Approximate values from a learned model for real and hypothetical materials.

crystalline W₃Zn gate on zirconia by ML-r2SCAN (remark: a learned potential made the glass) → unrelaxed work of separation 2.97 J/m²